Estimates from a network trained on simulations for materials that may not exist

## H9C8S2NO in R3m
ML-r2SCAN+rVV10 shifted to the HSE06 gap results
absorption threshold for vertical transitions at α = 1 μm⁻¹: 4.0 eV